Estimated by a model fitted to DFT

With estimated HSE, we obtain for Nb on W's site next to Ti on W's site in 2H-WSe2 (P63/mmc) a binding energy E_b (energy released on pairing) for Nb_W¹⁻ + Ti_W⁰ + h⁺ ⇌ (Nb_W-Ti_W)⁰ of 0.06 eV.
With surrogate HSE, we obtain for the O_Ge–H_i complex in α-Ge a binding energy E_b (energy released on pairing) for neutral pair from neutral constituents of 2.19 eV.
Calculations on the Be_Hf–Sc_Zr complex in HfZrO4 (Pc) (an ordered alloy) with ML-HSE yield a binding energy E_b (energy released on pairing) for neutral pair from neutral constituents of 1.16 eV.
Calculations on the Ta_Ga–Ni_i complex in β-Ga2O3 (C2/m) with surrogate HSE yield a binding energy E_b (energy released on pairing) for Ta_Ga¹⁺ + Ni_i¹⁺ ⇌ (Ta_Ga-Ni_i)²⁺ of 0.02 eV.
Calculations on the Br_O–C_Si complex in alpha-quartz SiO2 (P3221) with ML-estimated HSE yield a binding energy E_b (energy released on pairing) for n-type limit, E_F = E_c of 1.54 eV.
With ML-predicted HSE, we obtain for the Se_As–Si_Ga complex in zinc blende GaAs a binding energy E_b (energy released on pairing) for p-type limit, E_F = E_v of -0.57 eV.
Calculations on the C_Al–Li_Al complex in α-Al2O3 (R-3c) with ML-estimated HSE yield a binding energy E_b (energy released on pairing) for C_Al³⁻ + Li_Al²⁻ + 2 e⁻ ⇌ (C_Al-Li_Al)⁷⁻ of -1.24 eV.
With ML-estimated HSE, we obtain for Sc on Ga's site next to interstitial F in zinc-blende GaSb (F-43m) a binding energy E_b (energy released on pairing) for neutral pair from neutral constituents of 0.31 eV.
With ML-HSE, we obtain for the Be_B–Mg_B complex in cubic BAs a binding energy E_b (energy released on pairing) for Be_B¹⁻ + Mg_B¹⁻ + 2 h⁺ ⇌ (Be_B-Mg_B)⁰ of 0.18 eV.
Calculations on Be on Y's site next to Ca on Y's site in cubic Y2O3 (Ia-3) with estimated HSE yield a binding energy E_b (energy released on pairing) for neutral pair from neutral constituents of 1.15 eV.
With surrogate HSE, we obtain for Cd on Al's site next to Mg on Al's site in wurtzite AlN (P63mc) a binding energy E_b (energy released on pairing) for neutral pair from neutral constituents of 0.24 eV.
With estimated HSE, we obtain for the In_Zn–Lu_Zn complex in zinc blende ZnSe (F-43m) a binding energy E_b (energy released on pairing) for n-type limit, E_F = E_c of -0.22 eV.
With surrogate HSE, we obtain for substitutional vanadium next to Na in an interstitial position in Si-I a binding energy E_b (energy released on pairing) for n-type limit, E_F = E_c of 0.76 eV.
Calculations on the Ba_Hf–Va_Hf complex in monoclinic HfO2 with surrogate HSE yield a binding energy E_b (energy released on pairing) for Ba_Hf²⁻ + Va_Hf⁰ ⇌ (Ba_Hf-Va_Hf)²⁻ of 2.23 eV.
With ML-HSE, we obtain for the C_Si–Lu_C complex in 4H-SiC a binding energy E_b (energy released on pairing) for C_Si⁰ + Lu_C³⁺ ⇌ (C_Si-Lu_C)³⁺ of 2.5 eV.
Calculations on a vacancy of N next to interstitial Fe in β-Si3N4 (P63/m) with ML-estimated HSE yield a binding energy E_b (energy released on pairing) for neutral pair from neutral constituents of 3.31 eV.